Properties predicted by machine learning for possibly hypothetical materials:

Th<sub>4</sub>CoIn in P2<sub>1</sub>/m by ML-r2SCAN → Young's modulus 64 GPa
Cs<sub>2</sub>AuI<sub>5</sub> in I4mm by ML-r²SCAN with spin–orbit coupling → conduction spin splitting 1.0 meV
Cs2PtSn12 in Fm-3, at 300 K by ML-r2SCAN → lattice thermal diffusivity 0.48 mm²/s
Ta<sub>3</sub>Re<sub>3</sub>O in Fd-3m by ML-r2SCAN → lead of parallel spins over the best other order 2 meV per magnetic atom
(H<sub>3</sub>O)<sub>2</sub>C<sub>2</sub>O<sub>2</sub>N<sub>8</sub> in C2/m by ML-r2SCAN → electron polaron binding 219 meV
Mg2NF in Fd-3m, Mg vacancy, in the growth that favours it most by ML-r²SCAN with HSE06 band edges (remark: further charges may be stable) → formation energy with Fermi level at valence band top (charge -1) 5.97 eV
YTaS4 in C2/m by ML-r2SCAN → r2SCAN gap without the coupling 0.62 eV
K2Ti3Cl8 in P-3m1 by ML-r²SCAN+U → bulk over shear modulus 2.45